Surrogate-model predictions

Calculations on a substitutional As impurity at the N site next to the Ni interstitial in wurtzite GaN in P63mc with ML-predicted HSE06 (remark: shallow levels aren't counted) yield a double donor level (+2/+1) above Ev of 0.91 eV.
With estimated HSE06, we obtain for a substitutional Cu impurity at the Si site next to a substitutional S impurity at the O site in α-quartz SiO2 in P3221 (remark: shallow levels aren't counted) a double donor level (+2/+1) below Ec of 6.21 eV.
With ML-r2SCAN, we obtain for the Cl–vacancy pair moving on the Pt sublattice in Pt a migration barrier of 0.86 eV.
With ML-predicted HSE06, we obtain for Mg on Zr's site next to Sn on Zr's site in ZrSiO4 in I41/amd (remark: shallow levels aren't counted) a donor level (+1/0) above Ev of 0.43 eV.